Surrogate-model predictions

| Compound | Space group | System | Method | Result |
|---|---|---|---|---|
| rutile GeO$_2$ | #136 | substitutional Ca on the Ge site paired with substitutional Sc on the Ge site | estimated HSE06 | binding energy E$_b$ (isolated defects minus complex) for neutral pair from neutral constituents 1.12 eV |
| α-GaN | - | substitutional Ba on the Ga site paired with substitutional Sc on the Ga site | surrogate HSE06 | binding energy E$_b$ (isolated defects minus complex) for Ba$_{Ga}^{-}$ + Sc$_{Ga}^{0}$ → (Ba$_{Ga}$–Sc$_{Ga}$)$^{-}$ 0.08 eV |
| m-HfO$_2$ | - | substitutional P on the O site paired with substitutional Sc on the Hf site | ML-estimated HSE06 | binding energy E$_b$ (isolated defects minus complex) for E$_F$ at midgap -0.16 eV |
| alpha-quartz SiO$_2$ | - | substitutional Lu on the Si site paired with the O vacancy | surrogate HSE06 | binding energy E$_b$ (isolated defects minus complex) for E$_F$ at the CBM 0.66 eV |
| zincblende InP | #216 | substitutional B on the In site paired with the In vacancy | ML-HSE06 | binding energy E$_b$ (isolated defects minus complex) for neutral pair from neutral constituents 0.16 eV |
| 4H-SiC | - | substitutional vanadium on the C site paired with the Si vacancy | ML-predicted HSE06 | binding energy E$_b$ (isolated defects minus complex) for vanadium$_{C}^{+}$ + V$_{Si}^{0}$ → (vanadium$_{C}$–V$_{Si}$)$^{+}$ 3.92 eV |
| wurtzite ZnO | #186 | substitutional In on the Zn site paired with substitutional Sc on the Zn site | ML-estimated HSE06 | binding energy E$_b$ (isolated defects minus complex) for neutral pair from neutral constituents -0.45 eV |
| monoclinic ZrO$_2$ | #14 | substitutional Se on the O site paired with substitutional Zn on the Zr site | estimated HSE06 | binding energy E$_b$ (isolated defects minus complex) for E$_F$ at the CBM 1.04 eV |
| beta-Si$_3$N$_4$ | - | substitutional As on the N site paired with substitutional Zr on the Si site | ML-estimated HSE06 | binding energy E$_b$ (isolated defects minus complex) for As$_{N}^{0}$ + Zr$_{Si}^{2-}$ → (As$_{N}$–Zr$_{Si}$)$^{2-}$ 0.75 eV |
| cubic Y$_2$O$_3$ | - | substitutional Be on the Y site paired with the O vacancy | ML-HSE06 | binding energy E$_b$ (isolated defects minus complex) for Be$_{Y}^{-}$ + V$_{O}^{0}$ → (Be$_{Y}$–V$_{O}$)$^{-}$ 0.46 eV |
| rutile SnO$_2$ | - | substitutional F on the O site paired with Be in an interstitial position | ML-HSE06 | binding energy E$_b$ (isolated defects minus complex) for F$_{O}^{+}$ + Be$_{i}^{2+}$ → (F$_{O}$–Be$_{i}$)$^{3+}$ -0.74 eV |
| zincblende Si$_{0.5}$Ge$_{0.5}$ | #216 | Mn in an interstitial position paired with O in an interstitial position, ordered alloy | surrogate HSE06 | binding energy E$_b$ (isolated defects minus complex) for Mn$_{i}^{0}$ + O$_{i}^{0}$ → (Mn$_{i}$–O$_{i}$)$^{0}$ 0.48 eV |
| ZrSiO4 | I41/amd | Y on Si's site next to interstitial H | estimated HSE06 | binding energy E$_b$ (isolated defects minus complex) for Y$_{Si}^{-}$ + H$_{i}^{+}$ → (Y$_{Si}$–H$_{i}$)$^{0}$ 0.85 eV |
| diamond (C) | - | substitutional Te impurity paired with a C self-interstitial | ML-predicted HSE06 | binding energy E$_b$ (isolated defects minus complex) for E$_F$ at the CBM 4.72 eV |
| beta-Ga$_2$O$_3$ | #12 | substitutional F on the O site paired with Na in an interstitial position | ML-estimated HSE06 | binding energy E$_b$ (isolated defects minus complex) for F$_{O}^{+}$ + Na$_{i}^{+}$ + 2 e⁻ → (F$_{O}$–Na$_{i}$)$^{0}$ -0.34 eV |
| bixbyite In$_2$O$_3$ | #206 | substitutional Mg on the In site paired with N in an interstitial position | ML-estimated HSE06 | binding energy E$_b$ (isolated defects minus complex) for Mg$_{In}^{0}$ + N$_{i}^{2+}$ → (Mg$_{In}$–N$_{i}$)$^{2+}$ 1.74 eV |
| α-Al$_2$O$_3$ | - | substitutional Ag on the Al site paired with substitutional N on the O site | ML-predicted HSE06 | binding energy E$_b$ (isolated defects minus complex) for E$_F$ at midgap -0.77 eV |
| rhombohedral perovskite LaAlO$_3$ | - | substitutional B on the La site paired with Be in an interstitial position | estimated HSE06 | binding energy E$_b$ (isolated defects minus complex) for neutral pair from neutral constituents 3.31 eV |
| MgO | Fm-3m | As on Mg's site next to N on O's site | estimated HSE06 | binding energy E$_b$ (isolated defects minus complex) for As$_{Mg}^{3+}$ + N$_{O}^{0}$ → (As$_{Mg}$–N$_{O}$)$^{3+}$ 0.92 eV |
| h-BN | - | substitutional Ga on the B site paired with Cu in an interstitial position | ML-estimated HSE06 | binding energy E$_b$ (isolated defects minus complex) for Ga$_{B}^{0}$ + Cu$_{i}^{+}$ → (Ga$_{B}$–Cu$_{i}$)$^{+}$ 0.56 eV |
| wurtzite AlN | #186 | substitutional Mg on the Al site paired with Mn in an interstitial position | ML-predicted HSE06 | binding energy E$_b$ (isolated defects minus complex) for neutral pair from neutral constituents 3.52 eV |
| ZnTe | F-43m | Cl on Te's site next to F on Te's site | ML-predicted HSE06 | binding energy E$_b$ (isolated defects minus complex) for Cl$_{Te}^{-}$ + F$_{Te}^{-}$ → (Cl$_{Te}$–F$_{Te}$)$^{2-}$ 0.19 eV |
| anatase TiO$_2$ | #141 | substitutional Ga on the Ti site paired with substitutional Na on the Ti site | estimated HSE06 | binding energy E$_b$ (isolated defects minus complex) for Ga$_{Ti}^{-}$ + Na$_{Ti}^{-}$ → (Ga$_{Ti}$–Na$_{Ti}$)$^{2-}$ 0.39 eV |
| InGaZnO4 | P2/m | Be on In's site next to Se on O's site, an ordered alloy | ML-predicted HSE06 | binding energy E$_b$ (isolated defects minus complex) for Be$_{In}^{-}$ + Se$_{O}^{+}$ → (Be$_{In}$–Se$_{O}$)$^{0}$ 1.38 eV |
| zincblende CdTe | - | substitutional As on the Te site paired with substitutional Sc on the Cd site | ML-estimated HSE06 | binding energy E$_b$ (isolated defects minus complex) for E$_F$ at the CBM 0.53 eV |
| alpha-SnO | - | substitutional F on the O site paired with substitutional Te on the O site | ML-HSE06 | binding energy E$_b$ (isolated defects minus complex) for neutral pair from neutral constituents 0.2 eV |
| wurtzite BeO | - | substitutional F on the O site paired with substitutional Mo on the Be site | ML-predicted HSE06 | binding energy E$_b$ (isolated defects minus complex) for E$_F$ at midgap -0.02 eV |
| zincblende GaAs | - | substitutional N on the As site paired with O in an interstitial position | estimated HSE06 | binding energy E$_b$ (isolated defects minus complex) for N$_{As}^{0}$ + O$_{i}^{0}$ → (N$_{As}$–O$_{i}$)$^{0}$ 0.57 eV |
| ordered Hf$_{0.5}$Zr$_{0.5}$O$_2$ | #7 | substitutional Si on the Zr site paired with H in an interstitial position, ordered alloy | estimated HSE06 | binding energy E$_b$ (isolated defects minus complex) for neutral pair from neutral constituents 1.08 eV |
| diamond cubic Si | Fd-3m | interstitial N next to interstitial Ni | ML-predicted HSE06 | binding energy E$_b$ (isolated defects minus complex) for N$_{i}^{+}$ + Ni$_{i}^{0}$ → (N$_{i}$–Ni$_{i}$)$^{+}$ 0.76 eV |
| C-type Sc$_2$O$_3$ | - | substitutional Mg on the Sc site paired with substitutional Sn on the Sc site | ML-estimated HSE06 | binding energy E$_b$ (isolated defects minus complex) for neutral pair from neutral constituents 4.47 eV |